crystal; symmetry; system; method; migration barrier [eV]
orthorhombic Zr₃Se₄; Cmmm; Zr diffusion via vacancies, path: the easiest; ML-r2SCAN on a learned potential's paths; 1.5
monoclinic W₂MgC₃; C2/m; W diffusion via vacancies, path: the easiest; ML-r2SCAN on a learned potential's paths; 3.3
tetragonal Mg₃ZrTeW₃O₁₇; P4̄b2; W diffusion via vacancies, ion charge: 2, path: the easiest; ML-HSE06 on a learned potential's paths; 2.7
NaAlSn2Sb4; I-4; Na migration by the vacancy mechanism, charge: 2, path: the easiest; ML-r2SCAN on a learned potential's paths; 0.7
monoclinic Ba₂Ge₂Bi; P2₁/m; Ge diffusion via vacancies, ion charge: 2, path: the easiest; ML-HSE06 on a learned potential's paths; 1.0
monoclinic Ca₅Si₈O₂₁; C2/c; Ca diffusion via vacancies, ion charge: 2, path: the easiest; ML-HSE06 on a learned potential's paths; 1.6
rhombohedral Ge₂Si₃As; R3̄m; Si diffusion via vacancies, ion charge: 2, path: the easiest; ML-HSE06 on a learned potential's paths; 0.6
luzonite-type Ga₃InN₄; -; In diffusing interstitially, ion charge: 3, path: the easiest; ML-r2SCAN on a learned potential's paths; 1.0
Fe4Si13; C2/m; Si migration by the vacancy mechanism, path: the easiest; ML-r2SCAN on a learned potential's paths; 0.6
orthorhombic HfSr₂O₄; Pbam; O diffusion via vacancies, ion charge: -2, path: the easiest; ML-r2SCAN on a learned potential's paths; 0.7
MgO; P4/nmm; O migration by the vacancy mechanism, path: the easiest; ML-r2SCAN+rVV10 on a learned potential's paths; 1.6
monoclinic C₉H₅AsS₂; P2₁/c; S diffusing interstitially, path: the easiest; ML-r2SCAN+rVV10 on a learned potential's paths; 0.7
Hf2Ni2Si3; C2/m; Si migration by the vacancy mechanism, path: the easiest; ML-r2SCAN on a learned potential's paths; 1.2
NbCo2; P6/mmm; Co migration by the vacancy mechanism, path: the easiest; ML-r2SCAN on a learned potential's paths; 1.1
rhombohedral InAgS₂; R3m; Ag diffusion via vacancies, path: the easiest; ML-r2SCAN on a learned potential's paths; 0.3
Na2SO3; P21/c; Na migration by the vacancy mechanism, charge: 1, path: the easiest; ML-HSE06 on a learned potential's paths; 0.4
cubic MgS; F4̄3m; S diffusing interstitially, path: the easiest; ML-r2SCAN on a learned potential's paths; 0.6
YMn9Si4; I4/mcm; Y migration by the vacancy mechanism, path: the easiest; ML-r2SCAN on a learned potential's paths; 2.5
tetragonal SnHf₁₁N₁₆; P4̄; N diffusion via vacancies, ion charge: -3, path: the easiest; ML-HSE06 on a learned potential's paths; 1.5
orthorhombic K₁₉H₆Cl₉F₄; Cmcm; H diffusion via vacancies, ion charge: 1, path: the easiest; ML-r2SCAN+rVV10 on a learned potential's paths; 1.0
monoclinic Fe₂S₃; C2/m; S diffusing interstitially, path: the easiest; ML-HSE06 on a learned potential's paths; 0.5
orthorhombic Al₂Zn; Fddd; Al diffusion via vacancies, path: the easiest; ML-r2SCAN on a learned potential's paths; 0.6
hexagonal K₂O₂; P6₃/mmc; K diffusion via vacancies, ion charge: 1, path: the easiest; ML-r2SCAN on a learned potential's paths; 0.3
tetragonal Be₂TeSe; P4̄m2; Be diffusion via vacancies, ion charge: 2, path: the easiest; ML-HSE06 on a learned potential's paths; 1.4